Within ML-r2SCAN+rVV10, V (110) on FeSi-structured CoSi (001) (remark: this method failed a lab check) is found to have a W_ad (capped at 2γ_metal) of 4.70 J m⁻².